Neural-network predictions (not calculations)

GaAs0.375P0.5Sb0.125/MgSe on InP(001) / ML-HSE06 with spin–orbit coupling (remark: this method failed a lab check) / electron barrier from the first layer into the second: 0.52 eV
garnet-type Ca3Zn3Te2O12, Li substitutional on Ca (LiCa) / ML-HSE (remark: further charges may be stable) / transition level above valence band (0/-1): 0.76 eV
Au (gold), dilute limit of Si doping / ML-r²SCAN / heat of solution from its element: 0.98 eV
amorphous As48Sc29Al23 oxynitride with 31% N / ML-HSE (remark: a learned potential made the glass) / predicted gap with tail states: 3.71 eV
ScZr3Fe4 (R32, rhombohedral) / ML-r²SCAN / plasma frequency: 3.22 eV
MgGeSbAs (I212121, orthorhombic), (013)-oriented surface / ML-r²SCAN / ionization energy: 4.97 eV
MoSe3 (molybdenum triselenide) (P21, monoclinic), Ge substitutional on Se (GeSe), under the most favorable growth conditions for the defect / ML-r2SCAN+rVV10 with HSE06 band edges (remark: further charges may be stable) / formation energy with Fermi level in mid gap: 1.43 eV
Y3SbAs2 (Immm, orthorhombic) / ML-r2SCAN+rVV10 / predicted band gap: 0.00 eV
PrNdTe2 (P63mc, hexagonal), (10-10)-oriented surface / ML-r²SCAN / surface energy: 0.64 J/m2
Bi(0001) on top of BaO-terminated cubic perovskite-type BaZrO3(001) / ML-r2SCAN+rVV10 (remark: this method failed a lab check) / work of separation: 0.32 J/m²
(SnO2)0.473(Nb2O5)0.212(ZnO)0.315 glass / ML-r2SCAN+rVV10 (remark: a learned potential made the glass) / density: 5.66 g/cm³
Hf2AsSe2 (R-3m, rhombohedral) / ML-r2SCAN+rVV10 / bulk modulus: 48.4 GPa
KInGe4Se10 (I-4) / ML-r2SCAN+rVV10 / bulk modulus: 14.5 GPa
Li18Mn3In2Ag2S16 (P42/nmc, tetragonal), Br in an interstitial position (Br(i)) / an ML model of the study of a defect (r2SCAN, against HSE06's band edges) (remark: further charges may be stable) / defect's formation energy in mid-gap, under the growth that favours it: 2.63 eV
Ti4SnSiN2 (P-6m2, hexagonal) / ML-r²SCAN / shear modulus: 98 GPa
CaSnO3/SrZr0.75Hf0.25O3 on PbSnO3(001) / an ML model of a dielectric-dependent hybrid with spin–orbit coupling (remark: this method failed a lab check) / hole barrier from the first layer into the second: -0.17 eV
BiSnBS4 (P21, monoclinic) / ML-r2SCAN and r2SCAN+rVV10 / static permittivity: 28.2
WNi4Ir (F-43m, cubic) / ML-r²SCAN / predicted band gap: 0.00 eV
LaOCl(001)/InPS4(100) / ML-r2SCAN+rVV10 with HSE06 band edges / valence offset (film less substrate): -0.46 eV
K4CdGa6P10 (C2, monoclinic), temperature: 300 / ML-r2SCAN+rVV10 / mean lattice thermal conductivity with one isotope of each element at 300 K by the Boltzmann equation in r2SCAN: 1.98 W/(m K)
RbTbO2 (P63/mmc, hexagonal) / ML-HSE (remark: 4f levels left out) / predicted band gap: 5.06 eV
Ag4Fe7NbF48 (P1, triclinic), (001)-oriented surface / ML-r2SCAN+D4 / surface energy: 0.22 J/m2
amorphous W59Y34Co7 oxynitride with 22% N / ML-r2SCAN with HSE06's shift (remark: a learned potential made the glass; this method failed a lab check) / predicted Tauc gap: 3.56 eV
Co3GaC (Pm-3m, cubic), C vacancy (V(C)) diffusion, path: the easiest / ML-r2SCAN on a learned potential's paths / migration barrier: 2.95 eV